Surrogate-model predictions

1. AlN(10-10) (P6_3mc)/TeO3(01-12) (R-3c): estimated r2SCAN+rVV10 work of separation 2.4 J/m²
2. TbMg(110) (Pm-3m)/TiSi2(021) (Cmcm): estimated r2SCAN+rVV10 work of separation 2.5 J/m²
3. PdHg(111) (P4/mmm)/Ag2ZnSiS4(010) (Pc): estimated r2SCAN+rVV10 (remark: this method failed a lab check: work of separation) work of separation 1.1 J/m²
4. Al(111) deposited on TiN(110): estimated r2SCAN+rVV10 (remark: this method has passed no lab check, and failed one on pairs that react) work of separation 2.8 J/m²
5. Rh(100) (Fm-3m)/InTe(100) (Fm-3m): estimated r2SCAN+rVV10 work of separation 2.7 J/m²
6. Rh(111) deposited on TaN-terminated tungsten carbide-type TaN(10−11): estimated r2SCAN+rVV10 (remark: this method has passed no lab check, and failed one on pairs that react) work of separation 4.1 J/m²
7. MoSe2(0001) (P6_3/mmc)/Li2O(111) (Fm-3m): estimated r2SCAN+rVV10 work of separation 0.4 J/m²
8. V2AlC(0001) (P6_3/mmc)/TiRe(100) (Pm-3m): estimated r2SCAN+rVV10 work of separation 5.8 J/m²
9. Os(0001) on TiSi(210) (FeB structure): estimated r2SCAN+rVV10 (remark: this method has passed no lab check, and failed one on pairs that react) work of separation 4.6 J/m²
10. AlInP2(100) (P-4m2) [zincblende (110)]/SmSF(001) (P4/nmm): estimated r2SCAN+rVV10 work of separation 0.8 J/m²
11. KCl(100) (Fm-3m)/LaCuOS(001) (P4/nmm): estimated r2SCAN+rVV10 work of separation 0.5 J/m²
12. Au(111) (Fm-3m)/AgScSe2(10-12) (P-3m1): estimated r2SCAN+rVV10 (remark: this method failed a lab check: work of separation) work of separation 1.1 J/m²